Machine-learning estimates, not calculations

When a Ti_Al substitution paired with an extra, interstitial La atom in rhombohedral LaAlO3 (R-3c) is calculated with ML-estimated HSE06 (remark: shallow levels aren't counted), the energy of the +4/+3 transition above the valence band top is 3.36 eV.
When one N atom in an interstitial position in the first coordination shell of Ba on the Sn sublattice in α-SnO (P4/nmm) is calculated with ML-estimated HSE06, the neutral-state association energy is 0.28 eV.
When a single Mg atom replacing Zr directly beside Ni on the Si sublattice in zircon, ZrSiO4 is calculated with surrogate HSE06, the binding energy at E_F = the valence band's top is 0.54 eV.
We ran ML-HSE06 on a complex of substitutional Al on the Ga site and Si occupying one Ga site at nearest-neighbour separation in zinc-blende GaAs and found that its binding energy (positive if they attract) (between neutral defects) is -0.02 eV.
We ran ML-predicted HSE06 on a complex of Al in place of one Ti atom and substitutional Na on the Ti sublattice in rutile TiO2 and found that its binding energy evaluated at the host's own trapped hole's level is 0.49 eV.
We ran ML-HSE06 on substitutional C on the O site adjacent to an empty O lattice site in cubic Sc2O3 (remark: shallow levels aren't counted) and found that its -1/-2 charge-state transition energy above the VBM is 5 eV.
We ran ML-predicted HSE06 on Br occupying one N site and one Mn atom in an interstitial position side by side in wurtzite AlN (P63mc) and found that its E_B (neutral) is 0.51 eV.
When Si substituting for As as a nearest neighbour of Cl substituting for As in c-BAs is calculated with surrogate HSE06, the association energy for Cl_As(0) + Si_As(-1) → Cl_As–Si_As(-1) is 0.21 eV.
We ran ML-estimated HSE06 on the Be_Ga-K_i pair in zinc-blende GaP and found that its binding energy (positive if they attract) (Be_Ga(-1) + K_i(+1) → Be_Ga–K_i(0)) is 0.52 eV.
We ran ML-estimated HSE06 on P migration by the interstitial mechanism in In2O3 (Ia-3) (bixbyite, charge +3) and found that its hopping barrier for long-range diffusion is 1.66 eV.
We ran ML-HSE06 on substitutional B on the Si site and the Cu interstitial on neighbouring sites in α-quartz SiO2 and found that its binding energy of the pair in charge state +1 is 2.52 eV.
We ran surrogate HSE06 on Mg on Hf's site next to P on O's site in monoclinic HfO2 (remark: shallow levels aren't counted) and found that its +3/+1 level relative to the VBM is 2.59 eV.
When K substituting for Zn next to Na in place of one Zn atom in zinc-blende ZnS (F-43m) is calculated with ML-predicted HSE06, the charge-neutral pair binding energy is 1.02 eV.
When Ga in place of one Si atom paired with Sn in place of one C atom in 4H-SiC (P63mc) is calculated with ML-predicted HSE06 (remark: shallow levels aren't counted), the 0/-1 level, VBM-referenced is 1.6 eV.
We ran estimated HSE06 on the Ga_Sn-Mg_Sn complex in rutile SnO2 (P42/mnm) (remark: shallow levels aren't counted) and found that its 0/-1 level relative to the VBM is 1.02 eV.
We ran estimated HSE06 on a nearest-neighbor pair of a chlorine interstitial and a zinc atom occupying a cadmium site in zinc-blende CdTe (F-43m) and found that its binding energy for all-neutral constituents is 0.15 eV.
We ran surrogate r2SCAN on Ta in interstitial configuration, q = +2 in MoS2 (P63/mmc) (bulk 2H) and found that its hopping barrier for long-range diffusion is 1.57 eV.
We ran surrogate HSE06 on Fe replacing a Ge atom paired with a F_i interstitial in diamond-cubic Ge (Fd-3m) and found that its binding energy (positive if they attract) (Fe_Ge(0) + F_i(-1) → Fe_Ge–F_i(-1)) is 0.32 eV.
We ran estimated HSE06 on Si on the Be sublattice directly beside the Re_Be substitutional defect in wurtzite BeO (P63mc) and found that its energy gain upon Re_Be(+2) + Si_Be(+2) → Re_Be–Si_Be(+4) is -2.53 eV.
We ran ML-predicted HSE06 on Si substituting for N and the Lu_Ga substitutional defect side by side in wurtzite GaN (P63mc) and found that its binding energy (positive if they attract) (Lu_Ga(0) + Si_N(0) → Lu_Ga–Si_N(0)) is -0.05 eV.
We ran ML-HSE06 on a complex of substitutional Cu on the Zr sublattice and P at a Hf site in HfZrO4 (Pc) (an ordered alloy) and found that its pair binding energy at total charge -4 is 0.25 eV.
When Ga occupying one P site in the first coordination shell of an interstitial Na atom in zinc-blende InP is calculated with ML-HSE06 (remark: shallow levels aren't counted), the thermodynamic charge transition level (0/-1) from the valence band is 0.8 eV.
We ran surrogate r2SCAN on Be hopping via vacancies in GeO2 (P42/mnm) (rutile, on Ge's site, paired with a vacancy of Ge, charge -6) and found that its migration barrier is 2.28 eV.
When the C_Mg-V_Mg pair in charge state 0 in MgO (Fm-3m) (rock-salt) is calculated with ML-predicted HSE06, the migration barrier is 2.73 eV.
We ran estimated r2SCAN on interstitial Fe with charge +1 in Ga2O3 (β-phase) and found that its migration barrier is 0.19 eV.
We ran surrogate HSE06 on a complex of Ag in place of one Si atom and a F atom at an interstitial site in silicon and found that its association energy for Ag_Si(0) + F_i(+1) → Ag_Si–F_i(+1) is 0.76 eV.
When diffusing Fe interstitials in charge state +3 in InGaAs2 (P-4m2) (ordered zinc-blende) is calculated with estimated r2SCAN, the hopping barrier for long-range diffusion is 0.86 eV.
We ran ML-HSE06 on an extra, interstitial aluminum atom beside beryllium substituting for aluminum in θ-Al2O3 and found that its binding energy of the complex formed via Be_Al(-1) + Al_i(+3) → Be_Al–Al_i(+2) is 3.49 eV.
We ran surrogate HSE06 on Ca on Zr's site next to Mn on Zr's site in m-ZrO2 (remark: shallow levels aren't counted) and found that its transition level for 0/-1 relative to the VBM is 1.43 eV.
When a complex of the Si_B substitutional defect and K at an interstitial site at nearest-neighbour separation in zinc-blende BN is calculated with estimated HSE06, the binding energy (positive if they attract) (Fermi level at mid-gap) is -0.69 eV.
We ran ML-estimated HSE06 on an extra Li atom between lattice sites directly beside the O_i defect in cubic diamond (C) and found that its binding energy at E_F = the conduction band's bottom is 3.3 eV.
When a complex of a C_N substitution and an extra, interstitial carbon atom in beta-Si3N4 is calculated with surrogate HSE06 (remark: shallow levels aren't counted), the transition level below conduction band (-1/-3) is 0.98 eV.